Q: What does ML-HSE06 + spin-orbit coupling give for the Zn0.3125Cd0.125Mg0.5625S0.4375Se0.5625/InAsP (P fraction 0.6875) interface, strained to Al0.8125Ga0.1875Sb (001) (remark: this method failed a lab check)?
A: The conduction band offset ΔE_c (positive if lower in Zn0.3125Cd0.125Mg0.5625S0.4375Se0.5625) is -0.7 eV.

Task: estimate the ML-DFT (r2SCAN) result for PdB26N27 (P42/ncm, #138) (at 300 K).
Answer: isotopically pure κ_ph 87 W/(m·K)

Task: estimate the ML-r²SCAN with HSE06 band edges result for interstitial As in ZnInAl4As5Te (Pc) (remark: further charges may be stable).
Answer: (0/+1) CTL above the VBM 0.7 eV

Q: What does ML-HSE06 + spin-orbit coupling give for InAs0.125P0.875/GaSb on InAs0.8125P0.1875(110) (remark: this method failed a lab check)?
A: The conduction band offset ΔE_c (positive if lower in InAs0.125P0.875) is 0.7 eV.